ML-r2SCAN+rVV10 predicts that monolayer GeS on Co(0001) has an unrelaxed W_sep of 2.47 J/m^2.
ML-r2SCAN+rVV10 predicts that single-layer titanium trisulfide in contact with arsenic(0001) has an unrelaxed W_sep of 0.32 J/m^2.
ML-r2SCAN+rVV10 gives single-layer MoSSe (Se side down) in contact with nickel(111) an unrelaxed W_sep of 1.20 J/m^2.
ML-r2SCAN+rVV10 predicts that single-layer α-In₂Se₃ (tetrahedral indium down) in contact with 1T-TaS₂ has an unrelaxed W_sep of 0.25 J/m^2.
ML-r2SCAN+rVV10 predicts that single-layer zirconium nitride chloride in contact with vanadium(110) has an unrelaxed W_sep of 1.02 J/m^2.
ML-r2SCAN+rVV10 gives monolayer ZrSe3 on Nb2CS2 an unrelaxed W_sep of 0.33 J/m^2.
ML-r2SCAN+rVV10 predicts that monolayer PtSe2 on Cd(10-10) has an unrelaxed W_sep of 0.50 J/m^2.
ML-r2SCAN+rVV10 gives single-layer tin disulfide in contact with gold(111) an unrelaxed W_sep of 0.62 J/m^2.
ML-r2SCAN+rVV10 predicts that single-layer titanium trisulfide in contact with scandium(0001) has an unrelaxed W_sep of 6.59 J/m^2.
ML-r2SCAN+rVV10 predicts that single-layer bismuth oxychloride in contact with osmium(0001) has an unrelaxed W_sep of 0.46 J/m^2.
ML-r2SCAN+rVV10 predicts that single-layer hafnium disulfide in contact with ruthenium(11-20) has an unrelaxed W_sep of 2.78 J/m^2.
ML-r2SCAN+rVV10 predicts that single-layer molybdenum diselenide in contact with thallium(0001) has an unrelaxed W_sep of 0.48 J/m^2.
ML-r2SCAN+rVV10 predicts that single-layer WSSe (Se side down) in contact with ruthenium(10-10) has an unrelaxed W_sep of 1.32 J/m^2.
ML-r2SCAN+rVV10 gives single-layer platinum ditelluride in contact with zirconium nitride (100) an unrelaxed W_sep of 1.38 J/m^2.
ML-r2SCAN+rVV10 gives single-layer bismuth oxychloride in contact with tungsten disilicide (110) an unrelaxed W_sep of 0.50 J/m^2.
ML-r2SCAN+rVV10 gives single-layer molybdenum ditelluride in contact with silver(110) an unrelaxed W_sep of 0.80 J/m^2.